Machine-learning estimates.

H₂₅C₁₄S₂N₇O₈ (C2, no. 5) was studied in ML-HSE06 hybrid DFT, where its estimated energy band gap equals 4.3 eV.